crystal & space group & case & functional & remark & result \\
\hline
(012)-oriented CsSbO$_{3}$ surface & Pnna & - & ML-r2SCAN+rVV10 & - & surface energy 0.65 J/m² \\
Zn8PtTe7 & F-43m & (331) surface & ML-DFT (r2SCAN) & - & surface energy 0.41 J/m² \\
C$_{14}$H$_{26}$AuF$_{6}$N$_{10}$Ni$_{2}$O$_{4}$P & P-1 & - & ML-r2SCAN+rVV10 & - & bulk modulus 17.9 GPa \\
amorphous Al25Se41Te34 & - & - & ML-DFT (r2SCAN) & a learned potential made the glass & static dielectric constant 15.5 \\
(102)-oriented Ca$_{3}$ZnO$_{4}$ surface & Pmmm & from the bulk band edges & ML-hybrid DFT (HSE06) & - & ionization potential 5.02 eV \\
Ta$_{3}$Mo$_{5}$N$_{14}$ & P1 & - & ML-DFT (r2SCAN) & - & resistivity at 300 K 136 μΩ cm \\
(102)-oriented Cd$_{4}$SbP$_{3}$ surface & P2$_{1}$ & - & ML-r2SCAN+rVV10 & - & surface energy 0.66 J/m² \\
Ba3MnTi2O9 & P-3m1 & - & ML-r2SCAN+U & - & shear modulus 113 GPa \\
hexagonal GaN(10-10) on an AlInP$_{2}$(100) [zincblende (110)] substrate & - & - & ML-r2SCAN+rVV10 with HSE06 band edges & - & valence offset (film less substrate) -1.11 eV \\
amorphous Ir44Y32B13Ba11 oxide & - & - & ML-r2SCAN with HSE06's shift & a learned potential made the glass; this method failed a lab check & estimated Tauc gap 3.80 eV \\
interface of Pb$_{0.5}$Sr$_{0.5}$SnO$_{3}$ with BaTiO$_{3}$, strained to BaZrO$_{3}$ (001) & - & - & an ML model of a dielectric-dependent hybrid with spin–orbit coupling & this method failed a lab check & electron barrier from the first layer into the second -0.15 eV \\
Bi$_{2}$TeO$_{6}$ & P2$_{1}$/c & $\mathrm{N_{Te}}$ center & ML-DD-RSH-CAM & further charges may be stable & transition level above valence band (0/-1) 2.73 eV \\
Ta3Sn2Ge6Pd3C & P1 & (110) surface & ML-RPBE & - & adsorption energy of O by RPBE -0.45 eV \\
R-3c FeBO3(10-14) on P63cm YInO3(11-20) & - & - & ML-r2SCAN+rVV10 with HSE06 band edges & - & valence offset (film less substrate) -0.45 eV \\
InGa$_{3}$P$_{4}$ & P-43m & $\mathrm{Mn_{In}}$ center, optimal growth conditions for forming the defect & ML-r2SCAN with HSE06 band edges & further charges may be stable & formation energy with Fermi level in mid gap 0.44 eV \\
(001)-oriented LuPd$_{2}$Ge$_{2}$ surface & I4/mmm & - & ML-DFT (r2SCAN) & - & work function 3.30 eV \\